Learned estimates of DFT results for known or invented materials (not simulated directly).

formula & space group & case & method & defect formation energy [eV] \\
\hline
TaMnSi & P42/nmc & neutral Ta vacancy, Ta-rich & ML-DFT (r2SCAN) & 3.14 \\
N$_3$Ti$_2$Y & C2/m & neutral vacant nitrogen site (Va$_\text{N}$), at the N-rich extreme & ML-DFT (r2SCAN) & 3.29 \\